Machine-learning estimates, not calculations

I$\bar{4}$2d CuAlSe$_2$(103)/R$\bar{3}$m Ba$_3$P$_2$O$_8$(0001) by ML-estimated r²SCAN+rVV10 -> work of separation 0.39 J/m^2
Ag(001) on Ta-terminated TaB$_2$(0001) by ML-estimated r²SCAN+rVV10 (remark: this method has passed no lab check, and failed one on pairs that react) -> work of separation 3.21 J/m^2
Fm$\bar{3}$m ZrB$_{12}$(100)/Fm$\bar{3}$m CaO(100) by ML-estimated r²SCAN+rVV10 (remark: this method failed a lab check: work of separation) -> work of separation 1.28 J/m^2
Fm$\bar{3}$m PaAs(100)/Fm$\bar{3}$m MgO(100) by ML-estimated r²SCAN+rVV10 (remark: this method failed a lab check: work of separation) -> work of separation 0.84 J/m^2
I4/m Ba$_2$CaWO$_6$(001)/Pbcn Rh$_2$S$_3$(100) by ML-estimated r²SCAN+rVV10 -> work of separation 1.33 J/m^2
P$\bar{3}$m1 Co$_2$AlSi$_2$(11$\bar{2}$0)/Im$\bar{3}$m V(100) by ML-estimated r²SCAN+rVV10 -> work of separation 3.87 J/m^2
Fm$\bar{3}$m Al(110)/F$\bar{4}$3m CuCl(110) by ML-estimated r²SCAN+rVV10 (remark: this method failed a lab check: work of separation) -> work of separation 1.29 J/m^2
I4/mmm MoSi$_2$(101)/P2$_1$/m MoTe$_2$(001) by ML-estimated r²SCAN+rVV10 -> work of separation 0.79 J/m^2
P$\bar{3}$m1 SiTe$_2$(0001)/C2/c BiO$_2$(111) by ML-estimated r²SCAN+rVV10 (remark: this method failed a lab check: work of separation) -> work of separation 1.2 J/m^2
Pnma Co$_2$Si(100)/Cmce Ga(001) by ML-estimated r²SCAN+rVV10 -> work of separation 3.48 J/m^2
P4/mmm TaRu(101)/Pm$\bar{3}$m NiAl(110) by ML-estimated r²SCAN+rVV10 -> work of separation 4.19 J/m^2
CuPd(110) on Ni$_2$Si(101) by ML-estimated r²SCAN+rVV10 (remark: this method has passed no lab check, and failed one on pairs that react) -> work of separation 3.82 J/m^2
Pm$\bar{3}$n Nb$_3$Au(100)/P6$_3$/mmc PdTe(0001) by ML-estimated r²SCAN+rVV10 -> work of separation 3.52 J/m^2
Fd$\bar{3}$m SrPd$_2$(100)/Fm$\bar{3}$m ScS(100) by ML-estimated r²SCAN+rVV10 -> work of separation 1.5 J/m^2
P4/nmm LaOF(101)/P4$_3$2$_1$2 Cu$_2$S(102) by ML-estimated r²SCAN+rVV10 -> work of separation 0.79 J/m^2
Al3Sc(111) on PbF2(110) (fluorite structure) by ML-estimated r²SCAN+rVV10 (remark: this method failed a lab check: a work of adhesion's change between two substrates) -> work of separation 0.92 J/m^2
Cmce P(010)/Pnma SrTa$_2$O$_6$(100) by ML-estimated r²SCAN+rVV10 -> work of separation 0.37 J/m^2
P6$_3$/mmc Zr(0001)/Fm$\bar{3}$m Ag(100) by ML-estimated r²SCAN+rVV10 -> work of separation 3.02 J/m^2
I4/mcm Ta$_2$B(211)/Im$\bar{3}$m Mo(110) by ML-estimated r²SCAN+rVV10 -> work of separation 5.34 J/m^2
R-3m CaCN2(01-12) on C2/m SrBi2O4(100) by ML-estimated r²SCAN+rVV10 -> work of separation 0.37 J/m^2
Fd-3m Ti2C(110) on Fm-3m Al(110) by ML-estimated r²SCAN+rVV10 -> work of separation 3.91 J/m^2
AgMg(110) on ZrC(110) (rock salt structure) by ML-estimated r²SCAN+rVV10 (remark: this method has passed no lab check, and failed one on pairs that react) -> work of separation 2.49 J/m^2
Fm-3m Ag(111) on P-3m1 Co2AlSi2(0001) by ML-estimated r²SCAN+rVV10 -> work of separation 2.11 J/m^2
Pm-3m ScPd3(111) on Pm-3m YZn(110) by ML-estimated r²SCAN+rVV10 -> work of separation 3.18 J/m^2
C2 Ni5Ge3(100) on Fm-3m Mg2Ge(110) by ML-estimated r²SCAN+rVV10 (remark: this method failed a lab check: work of separation) -> work of separation 2.31 J/m^2
Pm$\bar{3}$m LaSn$_3$(111)/P$\bar{4}$2$_1$c Pd$_4$Se(100) by ML-estimated r²SCAN+rVV10 -> work of separation 3.04 J/m^2
Pnma CaZrO$_3$(001)/P$\bar{4}$3m Cu$_3$NbSe$_4$(110) by ML-estimated r²SCAN+rVV10 -> work of separation 0.91 J/m^2
I4/m Ga2Te5(100) on P-3m1 MgBr2(0001) by ML-estimated r²SCAN+rVV10 -> work of separation 0.17 J/m^2
W(110) on MoO$_2$(010) by ML-estimated r²SCAN+rVV10 (remark: this method has passed no lab check, and failed one on pairs that react) -> work of separation 3.26 J/m^2
I4$_1$/amd MoB(001)/F$\bar{4}$3m CuBr(110) by ML-estimated r²SCAN+rVV10 (remark: this method failed a lab check: work of separation) -> work of separation 1.44 J/m^2
Pm$\bar{3}$m ScRh$_3$(100)/Fdd2 Au$_2$O$_3$(010) by ML-estimated r²SCAN+rVV10 (remark: this method failed a lab check: work of separation) -> work of separation 4.71 J/m^2
Cu$_3$Au(111) on Ti-terminated Ti$_5$Si$_3$(10$\bar{1}$1) by ML-estimated r²SCAN+rVV10 (remark: this method has passed no lab check, and failed one on pairs that react) -> work of separation 3.3 J/m^2